- tin selenide (SnSe) (P2_1/m, monoclinic), calculated at 300 K: ML-r2SCAN+rVV10 isotopically pure lattice thermal conductivity 1.5 W/(m K)
- cobalt triantimonide skutterudite: ML-DFT-r2SCAN mean lattice thermal conductivity with one isotope of each element at 300 K by the Boltzmann equation in r2SCAN 13 W/(m K)
- TiZn2GeN4 (I-42m), at 300 K: ML-DFT-r2SCAN isotopically pure lattice thermal conductivity 52 W/(m K)
- In4GaN5 (P21), at 300 K: ML-DFT-r2SCAN isotopically pure lattice thermal conductivity 54 W/(m K)
- Mg2GeS4 (I-42m, tetragonal), calculated at 300 K: ML-DFT-r2SCAN isotopically pure lattice thermal conductivity 7 W/(m K)
- Ni3MnO4 (Pmn2_1, orthorhombic), calculated at 300 K: ML-DFT-r2SCAN isotopically pure lattice thermal conductivity 23 W/(m K)
- Co2FeSe4 (Fd-3m), at 300 K: ML-DFT-r2SCAN isotopically pure lattice thermal conductivity 13 W/(m K)
- Si2O3F2 (P-1, triclinic), calculated at 300 K: ML-DFT-r2SCAN isotopically pure lattice thermal conductivity 5 W/(m K)
- Sr5P8 (C2/m), temperature: 300: ML-DFT-r2SCAN mean lattice thermal conductivity with one isotope of each element at 300 K by the Boltzmann equation in r2SCAN 2.8 W/(m K)
- As2SeS2 (R-3m, rhombohedral): ML-DFT-r2SCAN mean lattice thermal conductivity with one isotope of each element at 300 K by the Boltzmann equation in r2SCAN 1.7 W/(m K)
- Ni2AlNbO6 (P2_1/c, monoclinic), calculated at 300 K: ML-DFT-r2SCAN isotopically pure lattice thermal conductivity 7 W/(m K)
- PbSb6O12 (P-1): ML-DFT-r2SCAN mean lattice thermal conductivity with one isotope of each element at 300 K by the Boltzmann equation in r2SCAN 1.1 W/(m K)
- ScAgO3 (Pbcm), at 300 K: ML-DFT-r2SCAN isotopically pure lattice thermal conductivity 8 W/(m K)
- K4LaCe2YTe8 (P21), at 300 K: ML-r2SCAN+rVV10 isotopically pure lattice thermal conductivity 1.5 W/(m K)
- CaLa2ZrSe6 (P-31m, trigonal), temperature: 300: ML-r2SCAN+rVV10 mean lattice thermal conductivity with one isotope of each element at 300 K by the Boltzmann equation in r2SCAN 1.8 W/(m K)
- NaAlMg6S8 (P-3m1, trigonal), temperature: 300: ML-DFT-r2SCAN mean lattice thermal conductivity with one isotope of each element at 300 K by the Boltzmann equation in r2SCAN 8 W/(m K)